Neural-network predictions for possibly hypothetical materials (not simulated directly).

1. AuO₄Se(100) surface [P-1, #2]: ML-DFT-r2SCAN surface energy σ 0.15 J/m^2
2. As₃CNb₄(01-15) surface [R-3m, #166]: ML-r²SCAN+rVV10 surface energy σ 1.85 J/m^2
3. TiCr₂ contact to In₂AsP(001): ML-DFT-r2SCAN interfacial energy 0.01 J/m^2
4. F₈Mg₂SnSr [Cmmm, #65]: ML-DFT-HSE06 predicted band gap E_g 4.98 eV
5. Os₃Ru₃Si₂SnZr₃ [Pn-3m, #224]: ML-DFT-r2SCAN clamped-ion permittivity ε_∞ computed with the r2SCAN functional 24.7
6. O₅Yb₂Zn₂ [Pnma, #62]: ML-r²SCAN+U m_e* 24.0 m0
7. amorphous La₀.₇₆Hf₀.₁₇Zr₀.₀₇O₁.₆₂: ML-DFT-r2SCAN (remark: a learned potential made the glass) DC dielectric constant 25.4
8. crystalline vanadium nitride in contact with a-SiO₂: ML-DFT-r2SCAN (remark: a learned potential made the glass; this method failed a lab check) gate electrode EWF 3.96 eV
9. AlSe₂Sr₂Te₃Y [Cmc2₁, #36]: ML-DFT-HSE06 high-frequency dielectric constant 6.15
10. O₂Se₂SnSr₂ [C2/m, #12], for T = 300 K: ML-DFT-r2SCAN isotopically pure κ_ph 3.3 W/m·K
11. AgInLiO₆Sb [P4₂/mmc, #131]: ML-r²SCAN+rVV10 bulk modulus B 123 GPa
12. KSbS2 [C2/c], (110) surface: ML-r²SCAN+rVV10 ionization potential 4.02 eV
13. P4/mmm FeNi(001) on P-4m2 InGaAs2(001) [zincblende (100)]: ML-r²SCAN+rVV10 with HSE06 band edges (remark: this method failed a lab check) electron injection barrier 0.18 eV
14. P-3m1 NiTe2(0001) on Fm-3m Rb2PtCl6(100): ML-r²SCAN+rVV10 (remark: this method failed a lab check) ideal work of separation 0.17 J/m^2
15. MnTe [P-6m2], Sb on Te's site, in the growth that favours it most: ML-r²SCAN+rVV10 with HSE06 band edges (remark: further charges may be stable) formation energy for E_F in the middle of the band gap 0.36 eV
16. MgO₅PtSi [Pbam, #55], neutral oxygen-site vacancy, O-rich conditions: ML-DFT-r2SCAN formation energy 2.58 eV